These calculated values have been blurred a little, so none is exact

{"formula": "4H-SiC", "sg": "P63mc", "case": "complex of scandium substituting for silicon and a carbon atom at an interstitial site", "xc": "approximate HSE06", "binding energy of the -2 complex [eV]": 0.7}
{"formula": "monoclinic HfO2", "case": "W on the Hf site beside a Sr atom occupying a Hf site", "xc": "approximate HSE06", "remark": "the host may rearrange around Sr_Hf(0)", "binding energy for all-neutral constituents [eV]": 4.72}
{"formula": "alpha-Al2O3", "case": "chlorine on the oxygen site paired with yttrium at an aluminum site", "xc": "approximate HSE06", "binding energy (positive if they attract) (Cl_O(+1) + Y_Al(+1) → Cl_O–Y_Al(+2)) [eV]": 0.17}
{"formula": "ZB GaAs", "case": "Ga vacancy beside substitutional Si on the Ga sublattice", "xc": "approximate HSE06", "remark": "v_Ga can rearrange into a lower defect", "complex binding energy with E_F at mid-gap [eV]": 1.07}
{"formula": "α-quartz SiO2", "case": "F atom at an interstitial site beside a B_Si substitution", "xc": "approximate HSE06", "remark": "B_Si–F_i can rearrange into a lower defect; F_i can rearrange into a lower defect", "binding energy (positive if they attract) (B_Si(-1) + F_i(0) → B_Si–F_i(-1)) [eV]": 0.35}
{"formula": "diamond cubic Si", "case": "nearest-neighbor pair of a Si_i interstitial and Sb in place of one Si atom", "xc": "approximate HSE06", "remark": "the host may rearrange around Sb_Si–Si_i(-1)", "binding energy (positive if they attract) (Fermi level at the conduction band's bottom) [eV]": 0.76}
{"formula": "In0.5Ga0.5As, with In and Ga in alternate (001) planes (the real alloy is mostly random)", "case": "nearest-neighbor pair of carbon at an arsenic site and beryllium substituting for gallium", "xc": "approximate HSE06", "Fermi-level-dependent binding energy at mid-gap [eV]": -0.86}
{"formula": "Hf0.5Zr0.5O2 in hafnia's polar orthorhombic form, with Hf and Zr in alternate (001) planes", "case": "one Ga atom in place of a host Hf atom as a nearest neighbour of Ta on the Hf sublattice", "xc": "approximate HSE06", "remark": "the host may rearrange around Ga_Hf–Ta_Hf(+2); the host may rearrange around Ga_Hf(+1)", "binding energy (positive if they attract) (Ga_Hf(+1) + Ta_Hf(+1) → Ga_Hf–Ta_Hf(+2)) [eV]": 0.2}
{"formula": "monoclinic ZrO2", "case": "C on O's site next to Y on Zr's site", "xc": "approximate HSE06", "energy gain upon C_O(-2) + Y_Zr(-1) → C_O–Y_Zr(-3) [eV]": -0.99}